We used a machine-learned model to estimate what the named method would give for every value below; these are not calculations or measurements. Some random noise has been added.

We consider Ag occupying one Si site next to substitutional Ba in Si (Fd-3m), for which the surrogate HSE06 pair binding energy (energy of the isolated neutral defects minus that of the neutral pair) is 1.8 eV.
System: substitutional N on the Ge site at the interface of Ge(111) with an overlayer of Ni2Si (Co2Si type) (remark: an idealized interface); functional: surrogate r2SCAN; best-site segregation energy: -1.59 eV.
Turning to F at an interstitial site at the interface of amorphous HfSiO4 on Si(001) (remark: an idealized interface; a learned potential made the glass), the surrogate r2SCAN dopant segregation energy amounts to -1.27 eV.
In surrogate r2SCAN, the best-site segregation energy associated with an interstitial Na atom at the buried interface of TaGe2-covered Ge(111) (remark: an idealized interface) is -0.6 eV.
Within the surrogate HSE06 approximation, the interstitial trapping energy (energy before capture minus energy after, neutral charge states throughout) for the dopant-decorated vacancy ZnV in germanium after capturing the C_i defect takes the value about 4.8 eV.
Surrogate HSE06 | As occupying one Sb site next to Cl at a site normally held by Sb in zinc-blende GaSb (remark: all defects neutral) | binding energy | 0.2 eV
If surrogate HSE06 is used for the W interstitial paired with the S interstitial at nearest-neighbour distance in SiGe, the resulting binding energy (cost of moving the two defects far apart, all species neutral) is 0.77 eV.
Checked the surrogate HSE06 pair binding strength (energy by which the neutral pair lies below its separate neutral constituents) for the Sr_Ge substitutional defect and Sc at an interstitial site on neighbouring sites in SiGe, ordered as zinc blende (the real alloy is random) and got about 2.9 eV.
The table lists the surrogate HSE06 pair dissociation energy (energy needed to split the neutral pair into isolated neutral defects) for the 1NN complex of Na occupying one Ge site with the F_i defect in SiGe (F-43m) as 2.3 eV.
Within surrogate r2SCAN, the minimum segregation energy (interface minus semiconductor interior, at the most favourable site) for substitutional B at the interface of amorphous CaO on Si(001) (remark: an idealized interface; a learned potential made the glass) comes to -0.31 eV.
Surrogate r2SCAN predicts the segregation energy (dopant energy at the best interface site minus that inside the semiconductor) for an interface between Li (bcc) and Ge(111) containing the C interstitial (remark: an idealized interface) to be about -2.4 eV.
The value we adopt for the surrogate r2SCAN interface segregation energy (lowest-energy interface site minus semiconductor bulk site) of an interstitial Li atom placed at the amorphous HfSiO4-on-Si(001) interface (remark: an idealized interface; a learned potential made the glass) is -1.7 eV.
System: Ir(001) bonded to corundum-type Ga2O3(11-20) with 13.0 B atoms per square nanometre in between (remark: this method failed a lab check: a work of adhesion's change between two substrates); functional: surrogate r2SCAN+rVV10; work of adhesion (energy per area to part the interface into relaxed surfaces, leaving the impurity where the energy is lower): about 2.7 J/m².
In surrogate HSE06, the binding energy associated with one As atom in place of a host O atom paired with a single W atom replacing Zr at nearest-neighbour distance in ZrO2 (P21/c) (remark: all defects neutral) is about 1.3 eV.
The table lists the surrogate HSE06 interstitial detachment energy (cost of moving the added interstitial far from the cluster, all species neutral) for an extra Ti atom between lattice sites bound to a vacancy whose nearest neighbours include two Sb in Ge as 2.05 eV.
